Predictions of a model fitted to DFT for possibly hypothetical materials

PtAl (space group Cmcm), Al migration by the interstitial mechanism, path: the easiest by ML-r2SCAN on a learned potential's paths → diffusion barrier 0.57 eV
CuScGeSe3 (space group Cmcm), Cu vacancy hopping, ion charge: 1, path: the easiest by ML-r2SCAN on a learned potential's paths → diffusion barrier 0.86 eV
Li2O2 (space group P6_3/mmc), Li_i diffusion, ion charge: 1, path: the easiest by ML-HSE06 on a learned potential's paths → diffusion barrier 0.35 eV
Er5Mn28Si7Sb16 (space group Cmm2), Si vacancy hopping, path: the easiest by ML-r2SCAN+rVV10 on a learned potential's paths → diffusion barrier 1.56 eV
Pt2FeSb (space group I4/mmm), Pt migration by the vacancy mechanism, path: the easiest by ML-r2SCAN on a learned potential's paths → diffusion barrier 1.36 eV
Ni9AlSn2 (space group P4/mmm), Ni_i diffusion, path: the easiest by ML-r2SCAN on a learned potential's paths → diffusion barrier 0.32 eV
TlAs2O6 (space group P-31m), As migration by the interstitial mechanism, charge: 2, path: the easiest by ML-r2SCAN on a learned potential's paths → diffusion barrier 1.20 eV
BaBiO(LaO3) (space group Pnma), Ba vacancy hopping, ion charge: 2, path: the easiest by ML-r2SCAN on a learned potential's paths → diffusion barrier 1.65 eV
Y2ZnGe2 (space group P4/mbm), Y migration by the vacancy mechanism, path: the easiest by ML-r2SCAN on a learned potential's paths → diffusion barrier 2.02 eV
C6H6CdCl2N4 (space group P2_1/c), H_i diffusion, ion charge: 1, path: the easiest by ML-r2SCAN+rVV10 on a learned potential's paths → diffusion barrier 0.43 eV
benitoite-type BaSi4O9, Ba_i diffusion, ion charge: 2, path: the easiest by ML-r2SCAN on a learned potential's paths → diffusion barrier 3.58 eV
Cd8Se7S (space group F-43m), Cd_i diffusion, ion charge: 2, path: the easiest by ML-HSE06 on a learned potential's paths → diffusion barrier 0.61 eV
Ti8ON7 (space group Fm-3m), N vacancy hopping, path: the easiest by ML-r2SCAN on a learned potential's paths → diffusion barrier 3.84 eV
Ca2Ge (space group Fm-3m), Ca migration by the vacancy mechanism, charge: 2, path: the easiest by ML-HSE06 on a learned potential's paths → diffusion barrier 0.50 eV
LaC9 (space group P-62m), La vacancy hopping, path: the easiest by ML-r2SCAN on a learned potential's paths → diffusion barrier 2.00 eV
MgRh5P (space group P4/mmm), Mg_i diffusion, path: the easiest by ML-r2SCAN on a learned potential's paths → diffusion barrier 0.98 eV
AgS2 (space group Cc), Ag vacancy hopping, ion charge: 2, path: the easiest by ML-r2SCAN+rVV10 on a learned potential's paths → diffusion barrier 0.41 eV
Y2GaN (space group P6_3/mmc), N vacancy hopping, path: the easiest by ML-r2SCAN on a learned potential's paths → diffusion barrier 2.16 eV
Li2CoW2O8 (space group P-1), W migration by the interstitial mechanism, charge: 2, path: the easiest by ML-HSE06 on a learned potential's paths → diffusion barrier 1.70 eV
ScCa5Si (space group P4/mmm), Ca_i diffusion, path: the easiest by ML-r2SCAN on a learned potential's paths → diffusion barrier 0.14 eV
CdBi2Te4 (space group I-4), Cd_i diffusion, ion charge: 2, path: the easiest by ML-HSE06 on a learned potential's paths → diffusion barrier 0.69 eV
MgCu (space group Pm-3m), Cu_i diffusion, path: the easiest by ML-r2SCAN on a learned potential's paths → diffusion barrier 0.06 eV
SrCaBiTaO6 (space group R3), O vacancy hopping, ion charge: -2, path: the easiest by ML-r2SCAN on a learned potential's paths → diffusion barrier 0.67 eV
GaGeCN (space group R3m), N migration by the interstitial mechanism, path: the easiest by ML-r2SCAN on a learned potential's paths → diffusion barrier 1.25 eV
Zn2TeSe (space group P-4m2), Zn migration by the vacancy mechanism, charge: 2, path: the easiest by ML-r2SCAN+rVV10 on a learned potential's paths → diffusion barrier 1.06 eV
BaNiO2 (space group Cmcm), O_i diffusion, ion charge: -2, path: the easiest by ML-r2SCAN+U on a learned potential's paths → diffusion barrier 1.44 eV
Ga7TlP8 (space group F-43m), Tl_i diffusion, ion charge: 3, path: the easiest by ML-r2SCAN on a learned potential's paths → diffusion barrier 0.64 eV
BaYMnS4 (space group P-1), Mn_i diffusion, ion charge: 3, path: the easiest by ML-HSE06 on a learned potential's paths → diffusion barrier 0.89 eV
ScCu5HgO8 (space group Cc), Hg vacancy hopping, ion charge: 1, path: the easiest by ML-r2SCAN on a learned potential's paths → diffusion barrier 1.06 eV
La3NiInS7 (space group P6_3), Ni vacancy hopping, ion charge: 2, path: the easiest by ML-r2SCAN on a learned potential's paths → diffusion barrier 1.01 eV
Na2B4N5H (space group Pnma), B vacancy hopping, ion charge: 2, path: the easiest by ML-r2SCAN on a learned potential's paths → diffusion barrier 1.68 eV
Ba2FeF6 (space group Cmce), Ba_i diffusion, ion charge: 2, path: the easiest by ML-r2SCAN on a learned potential's paths → diffusion barrier 0.95 eV